Every entry in this file is a machine-learned estimate of what the listed functional would return, not a calculated or measured result. Some random noise has been added.

The ML-predicted r2SCAN+rVV10 relaxed work of separation for an interface holding chlorine at an areal density of 9.0 nm^-2 between Pd(111) and ZnO(10-10) (remark: this method failed a lab check: a work of adhesion's change between two substrates) is 0.6 J/m2.
In this work, the work of separation (relaxed, with the impurity staying on whichever surface gives the lower energy) for the Cu(111)/TiSi-terminated Ti5Si3(0001) boundary decorated with fluorine at a coverage of 0.56 ML (remark: not checked against measurements) at the ML-predicted r2SCAN level is 0.5 J/m2.
Within ML-predicted r2SCAN, the work of adhesion (energy per area to part the interface into relaxed surfaces, leaving the impurity where the energy is lower) for the Fe(110)-on-La-terminated La2SiO5(010) interface carrying 6.5 atoms of chlorine per square nanometre (remark: not checked against measurements) comes to 0.68 J/m2.
ML-predicted r2SCAN film-substrate work of separation (including relaxation, with the impurity remaining on the surface where it is more stable) for an overlayer of TiN(001) on B-terminated MgB2(0001) with carbon at 0.09 monolayer coverage at the buried interface (remark: not checked against measurements): 1.0 J/m2.
With exchange and correlation described by ML-predicted r2SCAN+rVV10, the separation energy per unit area (after relaxation, impurity kept on the side that minimizes the energy) for Si2N2O(110) covered first with carbon impurities at 2.6e14 cm⁻² and then with Cr(110) (remark: this method failed its lab check) is 2.17 J/m2.
